Machine-learning estimates, not calculations

Crystal	Case	Method	Energy gain upon Cu_Hf(-1) + O_i(0) → Cu_Hf–O_i(-1) [eV]
monoclinic HfO2	Cu-on-Hf substitution next to the O interstitial	ML-estimated HSE06	1.13